Machine-learning estimates for materials that may not exist (not first-principles results):

At the ML-r2SCAN meta-GGA level, the largely disordered Ca–amorphous SiO2 interface (remark: a learned potential made the glass) shows a work per unit area to separate the interface without relaxation of 3.53 J m-2.

At the ML-r2SCAN meta-GGA level, tetragonal Co1 F6 Ra2 (space group I4/mmm) shows an electron effective mass of 31 m₀.

At the ML-r2SCAN+rVV10 with HSE06 band edges level, R3c Ag3AsSe3(11-20) on Cmcm AgCuS(100), fit 3 shows a valence-band offset (Ag3AsSe3 minus AgCuS) of -0.01 eV.

At the ML-r2SCAN meta-GGA level, a neutral Hg vacancy in monoclinic Hg2 In1 Sr2 (space group C2/c) (Hg-rich regime) shows an E_form of 1.05 eV.

According to ML-r2SCAN meta-GGA, ScNiZnAl (space group F-43m) has a K0 of 117 GPa.

According to ML-r2SCAN and r2SCAN+rVV10, triclinic P2 S6 Se1 (space group P-1) has a high-frequency dielectric constant ε∞ of 5.68.

According to ML-r2SCAN meta-GGA, the (100) monoclinic Cu1 Sb1 Se3 surface (space group P21/c) has a VBM depth below vacuum of 4.95 eV.

At the ML-r2SCAN meta-GGA level, orthorhombic Hg1 In1 Mg1 S3 (space group Cmcm) shows an E_f of -0.81 eV/atom.